# Properties predicted by machine learning for known or invented materials (not simulated directly)

Compound	Theory	Remark	Band offset CBM(insulator) − CBM(semiconductor) [eV]
amorphous Ga0.6Mg0.4O1.11N0.12 on monolayer WS2	ML-r²SCAN with hybrid band edges	a learned potential made the glass; this method failed a lab check	0.96
Al0.7Ca0.3O1.35/Ge interface	ML-r²SCAN with hybrid band edges	a learned potential made the glass; this method failed a lab check	2.84
BeZrO3/MoS2 monolayer interface	ML-r²SCAN with hybrid band edges	a learned potential made the glass; this method failed a lab check	2.44
Hf0.9Sr0.1O1.9/GaN interface	ML-r²SCAN with hybrid band edges	a learned potential made the glass; this method failed a lab check	1.97
amorphous Ti0.9Ta0.1O2.05 on GaN	ML-r²SCAN with hybrid band edges	a learned potential made the glass; this method failed a lab check	0.66
Nd0.7Ba0.3Se1.16N0.13/GaN interface	ML-r²SCAN with hybrid band edges	a learned potential made the glass; this method failed a lab check; 4f levels left out	0.89
Sn2P2O9/GaSb interface	ML-r²SCAN with hybrid band edges	a learned potential made the glass; this method failed a lab check	0.86
Ga2Be2O5/GaN interface	ML-r²SCAN with hybrid band edges	a learned potential made the glass; this method failed a lab check	1.29
Ge0.6Mg0.4O1.37N0.15/WSe2 monolayer interface	ML-r²SCAN with hybrid band edges	a learned potential made the glass; this method failed a lab check	0.50
LaTaO4/GaSb interface	ML-r²SCAN with hybrid band edges	a learned potential made the glass; this method failed a lab check	2.06
AlErO3/Si interface	ML-r²SCAN with hybrid band edges	a learned potential made the glass; this method failed a lab check; 4f levels left out	1.71
Hf0.8Sc0.2O1.9/MoS2 monolayer interface	ML-r²SCAN with hybrid band edges	a learned potential made the glass; this method failed a lab check	2.45
Ho0.7Ti0.3O1.65/4H-SiC interface	ML-r²SCAN with hybrid band edges	a learned potential made the glass; this method failed a lab check; 4f levels left out	0.02
Ga0.9Be0.1O1.45/GaN interface	ML-r²SCAN with hybrid band edges	a learned potential made the glass; this method failed a lab check	0.53
Hf0.8Mg0.2O1.8/WS2 monolayer interface	ML-r²SCAN with hybrid band edges	a learned potential made the glass; this method failed a lab check	2.23
Ho2Te3/Ge7Sn interface	ML-r²SCAN with hybrid band edges	a learned potential made the glass; this method failed a lab check; 4f levels left out	1.93
Hf0.9Be0.1S1.9/InGaAs2 interface	ML-r²SCAN with hybrid band edges	a learned potential made the glass; this method failed a lab check	1.84
Ba0.5Be0.5O1.29Ti0.14/4H-SiC interface	ML-r²SCAN with hybrid band edges	a learned potential made the glass; this method failed a lab check	0.57
Be0.6Ti0.4O1.4/InAlAs2 interface	ML-r²SCAN with hybrid band edges	a learned potential made the glass; this method failed a lab check	0.86
ZrO2/Si3Ge interface	ML-r²SCAN with hybrid band edges	a learned potential made the glass; this method failed a lab check	1.32
amorphous Zr0.6La0.4O1.8 on SiGe3	ML-r²SCAN with hybrid band edges	a learned potential made the glass; this method failed a lab check	2.25
Sn0.9Sr0.1O1.9/WSe2 monolayer interface	ML-r²SCAN with hybrid band edges	a learned potential made the glass; this method failed a lab check	-1.65
amorphous Tm0.6P0.4O1.9 on GaN	ML-r²SCAN with hybrid band edges	a learned potential made the glass; this method failed a lab check; 4f levels left out	3.16
Nd2O3/MoSe2 monolayer interface	ML-r²SCAN with hybrid band edges	a learned potential made the glass; this method failed a lab check; 4f levels left out	3.04